Machine-learning estimates (not first-principles results):

compound, symmetry, theory, remark, estimated electronic band gap [eV]
Sr2Lu2O5, P4/mmm, ML-HSE06, -, 3.18
Sr8Pd23IrO32, I-4m2, ML-HSE06, -, 0.21
Cs2RbTiF6, P-1, ML-HSE06, -, 3.19
Cs2LiAsO4, I-4, ML-DD-RSH-CAM with spin-orbit coupling, -, 8.37
Na5TmTa8GeO26, P-1, ML-HSE06, 4f levels left out, 4.94
GaAlF6, Imma, ML-DD-RSH-CAM with spin-orbit coupling, -, 11.26
K2CdSnTeSeS2, Cc, an ML model of an optimally tuned hybrid with spin-orbit coupling, -, 3.10
Cd3SbI2Cl, Pm, ML-HSE06, -, 1.43
ZnNiS2, I4/m, ML-HSE06, -, 1.91
Ag2Be2SnS5, Cc, ML-HSE06, -, 2.03
C15H19ClO3, P-1, ML-DD-r2SCANH with spin-orbit coupling, -, 6.27
Li2Al2Mo3TeO16, P2, ML-DD-r2SCANH with spin-orbit coupling, -, 4.83